A fitted model's guesses for possibly hypothetical materials:

Task: estimate the ML-G0W0 with spin-orbit coupling result for TlInO3 [Immm].
Answer: estimated energy band gap 1.18 eV

Q: What does ML-HSE06 give for Ba3CdTa2O9 [P-3m1]?
A: The estimated energy band gap is 5.16 eV.

Task: estimate the ML-HSE06 result for NaBaGaWO6 [P63mc].
Answer: estimated energy band gap 4.39 eV

Task: estimate the ML-HSE06 result for NdCrB4 [Pbam] (remark: 4f levels left out).
Answer: estimated energy band gap 0.17 eV

Q: What does ML-HSE06 give for La3Zr2TiBi2Te3 [P3m1]?
A: The estimated energy band gap is 0.00 eV.

Task: estimate the ML-HSE06 result for YSb3O9 [Ccce].
Answer: estimated energy band gap 3.33 eV

Task: estimate the ML-HSEsol result for Cs16Ag7V8RhCl48 [Fm-3m].
Answer: estimated energy band gap 1.94 eV

Q: What does ML-HSE06 give for CaSb4S8 [Imm2]?
A: The estimated energy band gap is 1.55 eV.